Approximate values: calculated results with some random noise added.

For a N_O-H_i pair in cubic yttrium oxide, approximate DFT-HSE06 gives the metastable transition level below conduction band (-1/-2) as 1.8 eV.
If you need the metastable transition level below conduction band (+2/+1) for O vacancy in alpha-quartz SiO2 (P3221), approximate DFT-HSE06 gives 4.8 eV.
For the metastable transition level below conduction band (+5/+4) for a N_O-Sn_In pair in InGaZnO4 (IGZO) (P2/m, long-range-ordered alloy) (remark: N_O–Sn_In(+5) may not be converged), the approximate DFT-HSE06 value is about 1.45 eV.
At the approximate DFT-HSE06 level, the metastable transition level below conduction band (-2/-3) for a B_Be-V_O pair in bromellite (beryllium oxide) (remark: B_Be–v_O(-3) can rearrange into a lower defect; B_Be–v_O can rearrange into a lower defect) is about 1.7 eV.
The entry for Ge on Si's site next to P on Si's site in β-Si3N4 (P63/m) (remark: Ge_Si–P_Si(-3) has rearranged away from the named sites; some electrons of Ge_Si–P_Si(-3) may be the host's own) records the approximate DFT-HSE06 metastable transition level below conduction band (-2/-3) as 0.28 eV.
For a system consisting of a Ba_Hf-F_i pair in monoclinic hafnium oxide (remark: Ba_Hf–F_i can rearrange into a lower defect), the approximate DFT-HSE06 metastable transition level below conduction band (-2/-3) is 3.79 eV.
Approximate DFT-HSE06 | a F_O-La_Hf pair in monoclinic hafnium oxide (P21/c) | metastable transition level below conduction band (-1/-2) | 0.3 eV
Turning to a C_O-Ga_Zr pair in monoclinic zirconia (P21/c), the approximate DFT-HSE06 metastable transition level below conduction band (0/-1) amounts to 1.26 eV.
The approximate DFT-HSE06 data give the metastable transition level below conduction band (+1/0) for a Ge_La-Si_La pair in hexagonal lanthanum oxide as about 3.3 eV.
Approximate DFT-HSE06 metastable transition level below conduction band (-5/-6) for a F_O-Ta_Hf pair in HfZrO4 (HZO) (Pc, long-range-ordered alloy) (remark: F_O–Ta_Hf(-6) may not be converged; some electrons of F_O–Ta_Hf(-6) may be the host's own): about 0.08 eV.
When a Cl_O-V_Zr pair in baddeleyite (zirconia) (remark: Cl_O–v_Zr can rearrange into a lower defect) is treated with approximate DFT-HSE06, the metastable transition level below conduction band (-1/-2) is about 2.8 eV.
Method: approximate DFT-HSE06; property: metastable transition level below conduction band (-1/-2); structure: the point defect O_i in InGaZnO4 (IGZO) (P2/m, long-range-ordered alloy); value: about 1.00 eV.
